# ML estimates for known or invented materials

When C2 Mn1 O4 in P21/c, no. 14 is calculated with ML-r2SCAN+rVV10, the bulk modulus K is 57 GPa.